Estimated by a model fitted to DFT

With ML-estimated HSE06, we obtain for a nearest-neighbor Cd(C)–N(i) pair in 4H-carborundum [P63mc, hexagonal] a binding energy of the complex for neutral defects (positive means attraction) of 1.66 eV. Calculations on a nearest-neighbor Al(Hf)–Na(Hf) pair in monoclinic hafnium(IV) oxide with ML-estimated HSE06 yield a binding energy of the complex for Fermi level in the middle of the gap (positive means attraction) of -0.1 eV. With surrogate HSE06, we obtain for Li on Zr's site next to interstitial C in monoclinic ZrO2 [P21/c] a binding energy of the complex for Li(Zr)′′′ + C(i)•• -> (Li(Zr)-C(i))′ (positive means attraction) of 3.11 eV. Calculations on a nearest-neighbor La(Al)–Li(i) pair in alpha-aluminum(III) oxide with ML-estimated HSE06 yield a binding energy of the complex for La(Al)× + Li(i)• -> (La(Al)-Li(i))• (positive means attraction) of 0.21 eV. Calculations on F on As's site next to interstitial Ni in zinc-blende GaAs [F-43m] with ML-estimated HSE06 yield a binding energy of the complex for neutral defects (positive means attraction) of 0.79 eV. Calculations on As on Ga's site next to P on Ga's site in beta-Ga2O3 [C2/m] with ML-predicted HSE06 yield a binding energy of the complex for As(Ga)× + P(Ga)× -> (As(Ga)-P(Ga))× (positive means attraction) of 0.45 eV. Calculations on Cd on Zr's site next to Sr on Zr's site in HfZrO4 [Pc] (an ordered alloy) with ML-predicted HSE06 yield a binding energy of the complex for Cd(Zr)′′ + Sr(Zr)× -> (Cd(Zr)-Sr(Zr))′′ (positive means attraction) of 0.77 eV. With ML-estimated HSE06, we obtain for C on N's site next to Zn on Al's site in wurtzite AlN [P63mc] a binding energy of the complex for C(N)•••• + Zn(Al)× -> (C(N)-Zn(Al))•••• (positive means attraction) of 3.58 eV. With surrogate HSE06, we obtain for a nearest-neighbor P(Si)–Sr(Si) pair in α-quartz silicon(IV) oxide [P3221, trigonal] a binding energy of the complex for neutral defects (positive means attraction) of 5.93 eV. With ML-predicted HSE06, we obtain for a nearest-neighbor Hf(Si)–V(N) pair in beta-trisilicon tetranitride [P63/m, hexagonal] a binding energy of the complex for Hf(Si)× + V(N)• -> (Hf(Si)-V(N))• (positive means attraction) of 1.27 eV.